ML estimates for known or invented materials (not first-principles results):

With ML-DFT (r2SCAN), we obtain for the (101) facet of CrPSeS3 (space group C2/m) an ionisation energy of 6.0 eV. Calculations on oxygen vacancy (V_O) diffusion in Ba2ZrSnO6 (space group Fm-3m) (ion charge: -2, path: the easiest) with ML-r²SCAN on a learned potential's paths yield a barrier height for migration of 0.9 eV.